Estimated by a model fitted to DFT

polar orthorhombic HfO2, Y_Hf substitutional defect adjacent to the Hf monovacancy / ML-HSE06 (remark: shallow levels aren't counted) / thermodynamic charge transition level (0/-1) from the valence band: 1.1 eV